Estimates for ideal, clean interfaces

| Compound | Functional | Remark | Work of separation [J m⁻²] |
|---|---|---|---|
| YPd3(110)/trigonal SiO2(01-11) | estimated r²SCAN+rVV10 | this method failed a lab check: work of separation | 2.2 |
| ZnSe(100)/Cu3TaS4(110) | estimated r²SCAN+rVV10 | - | 0.6 |